Estimated by a model fitted to DFT

Q: What does surrogate HSE06 give for Ba on Hf's site next to interstitial O in monoclinic HfO2 (P21/c) (remark: shallow levels aren't counted)?
A: The (-2/-4) defect level above the top of the valence band is 2.95 eV.

Q: What does ML-predicted HSE06 give for Zr_La-Fe_La in hexagonal lanthana (remark: shallow levels aren't counted)?
A: The (0/-2) defect level above the top of the valence band is 4.6 eV.

Task: estimate the ML-estimated HSE06 result for V_Al-N_As in zinc-blende aluminum arsenide.
Answer: binding energy E_b (positive if bound) for N_As[0] + V_Al[-1] → (N_As–V_Al)[-1] 0.44 eV

Q: What does estimated HSE06 give for F_i-In_Zr in baddeleyite (zirconium dioxide) (remark: shallow levels aren't counted)?
A: The (0/-2) defect level above the top of the valence band is 1.69 eV.

Q: What does ML-estimated HSE06 give for N_i-Ga_C in cubic diamond (carbon)?
A: The binding energy E_b (positive if bound) for neutral defects is 2.78 eV.

Task: estimate the ML-predicted HSE06 result for H_i-La_Hf in hafnon (hafnium silicate) (remark: shallow levels aren't counted).
Answer: (+1/0) defect level above the top of the valence band 0.18 eV

Q: What does ML-predicted HSE06 give for In on B's site next to Li on B's site in h-BN (P63/mmc)?
A: The binding energy E_b (positive if bound) for In_B[0] + Li_B[+1] → (In_B–Li_B)[+1] is 1.71 eV.

Q: What does estimated HSE06 give for Te on P's site next to Zr on Ga's site in zinc-blende GaP (F-43m)?
A: The binding energy E_b (positive if bound) for Te_P[+1] + Zr_Ga[-1] → (Te_P–Zr_Ga)[0] is 0.79 eV.

Task: estimate the ML-HSE06 result for Nb_Ti-C_Ti in rutile (titanium dioxide).
Answer: binding energy E_b (positive if bound) for E_F at midgap 0.22 eV

Q: What does ML-estimated HSE06 give for Li_i-Be_i in InGaZnO4 (IGZO) (P2/m, #10) (ordered mixed crystal) (remark: shallow levels aren't counted)?
A: The (+3/+1) defect level above the top of the valence band is 2.96 eV.

Task: estimate the estimated HSE06 result for C_N-As_Al in wurtzite aluminum nitride (P63mc, #186) (remark: shallow levels aren't counted).
Answer: (+1/0) defect level above the top of the valence band 3.93 eV

Task: estimate the estimated r2SCAN result for Sr_i diffusion in GeO2 (germania) (P3121, #152) (α-quartz, q=+2).
Answer: migration barrier 0.43 eV

Task: estimate the surrogate HSE06 result for V_N-Nb_Si in beta-silicon nitride.
Answer: binding energy E_b (positive if bound) for Nb_Si[+1] + V_N[0] → (Nb_Si–V_N)[+1] 1.92 eV

Q: What does ML-predicted HSE06 give for Cd_Si-Al_Si in low quartz (silica) (remark: shallow levels aren't counted)?
A: The (-1/-2) defect level above the top of the valence band is 2.92 eV.

Q: What does ML-HSE06 give for F_i-Fe_Sr in antiferrodistortive STO?
A: The binding energy E_b (positive if bound) for Fe_Sr[-1] + F_i[-1] → (Fe_Sr–F_i)[-2] is 0.11 eV.

Task: estimate the estimated r2SCAN result for Ge_i diffusion in GaSb (gallium antimonide) (F-43m, #216) (zinc-blende, q=+2).
Answer: migration barrier 1.07 eV

Task: estimate the ML-predicted HSE06 result for V_Si-Cl_C in 3C-silicon carbide.
Answer: binding energy E_b (positive if bound) for E_F at the CBM 5.05 eV

Q: What does ML-estimated HSE06 give for Lu_Si-Ge_Si in zinc-blende Si0.5Ge0.5 (ordered mixed crystal)?
A: The binding energy E_b (positive if bound) for neutral defects is 0.1 eV.

Task: estimate the ML-estimated HSE06 result for I on F's site next to Te on F's site in CaF2 (Fm-3m) (remark: shallow levels aren't counted).
Answer: (+3/+2) defect level above the top of the valence band 2.4 eV

Task: estimate the estimated HSE06 result for Mn on In's site next to O on In's site in bixbyite In2O3 (Ia-3) (remark: shallow levels aren't counted).
Answer: (+1/0) defect level below the bottom of the conduction band 0.55 eV

Task: estimate the ML-HSE06 result for Cl_i-As_Ge in diamond-cubic germanium.
Answer: binding energy E_b (positive if bound) for E_F at midgap -0.01 eV

Q: What does ML-estimated HSE06 give for Nb_Al-Be_Al in sapphire (aluminum oxide)?
A: The binding energy E_b (positive if bound) for Be_Al[-1] + Nb_Al[+2] → (Be_Al–Nb_Al)[+1] is 1.28 eV.

Q: What does ML-HSE06 give for Sr_Ga-Ca_Ga in monoclinic gallium(III) oxide (remark: shallow levels aren't counted)?
A: The (0/-1) defect level above the top of the valence band is 1.06 eV.

Q: What does estimated HSE06 give for Na_i-H_i in silicon-I (remark: shallow levels aren't counted)?
A: The (+2/0) defect level above the top of the valence band is 0.14 eV.